Within ML-r2SCAN+rVV10, Zn2In2SeS4 (space group P-3m1, No. 164) (at 300 K) is found to have an isotope-pure lattice thermal conductivity (LTC) of 5.1 W/m·K.
Within ML-r2SCAN+rVV10, amorphous Si87Pb13 oxide (remark: a learned potential made the glass) is found to have a formation energy of -2.83 eV/atom.
Within ML-r2SCAN+D3, amorphous Si–As–Sb–Te–Se (7 at.% Si, 17 at.% As, 15 at.% Sb, 49 at.% Te and 12 at.% Se) (remark: a learned potential made the glass) is found to have an estimated band gap excluding tail states of 1.15 eV.
A neutral O vacancy in MnTi(BO3)2 (space group R-3) (O-rich) was studied in ML-r2SCAN+U, where its formation energy equals 6.36 eV.